Predictions of a model fitted to DFT (not first-principles results).

crystal, space group, theory, electronic dielectric constant
Hf15TcO32, P1, ML-DFT-r2SCAN, 4.75